Output of a DFT surrogate for materials that may not exist (not simulated directly):

1. O15 Se1 U3 W2 (R3m, no. 160): ML-r2SCAN meta-GGA B0 60 GPa
2. Cu3 H1 I1 La4 Si3 (P3m1, no. 156): ML-r2SCAN meta-GGA B0 70 GPa
3. F1 Ga1 La1 (P6̄2m, no. 189): ML-r2SCAN meta-GGA B0 76 GPa
4. CoS (cobalt monosulfide) (P6₃/mmc, no. 194): ML-r²SCAN+rVV10 B0 126 GPa
5. Ba2Mg21Ga6Sn3 (I4/mmm): ML-r2SCAN meta-GGA B0 44.2 GPa
6. Ba3 Fe1 O9 Po2 (P3̄m1, no. 164): ML-r²SCAN+U B0 127 GPa
7. As1 Ga6 (R3̄m, no. 166): ML-r²SCAN+rVV10 B0 64 GPa
8. Cr1 Cu14 Nb2 Si7 (I4/mmm, no. 139): ML-r2SCAN meta-GGA B0 165 GPa
9. As2 O15 P4 (P2₁2₁2₁, no. 19): ML-r2SCAN meta-GGA B0 69 GPa
10. MgSiAs₂ (magnesium silicon arsenide) (I4̄2d, no. 122): ML-GGA-PBEsol B0 65 GPa
11. Ag2 Ga1 In1 Se2 Te2 (Pc, no. 7): ML-r2SCAN meta-GGA B0 46.8 GPa
12. Ca3Pt (Cmcm): ML-r²SCAN+rVV10 B0 31.6 GPa
13. Y6Mg3Al2Cu3Pt2Au2 (Amm2): ML-r2SCAN meta-GGA B0 88 GPa
14. F42 Mg6 Pb1 Pd7 (R3̄, no. 148): ML-GGA-PBEsol B0 35.8 GPa
15. Hf4 O2 Si1 (C2/m, no. 12): ML-r2SCAN meta-GGA B0 176 GPa
16. Ca1 Pd1 Sn2 (Cmcm, no. 63): ML-r2SCAN meta-GGA B0 67 GPa